Estimates, from a fitted model

Gd₂Mn₂O₇ (ML-estimated θ_D: 540 K)

material=BaGe₃Sr, property=ML-estimated Debye temperature θ_D, value=216 K

So the ML-estimated Debye temperature of KOs2S6 is 202 K.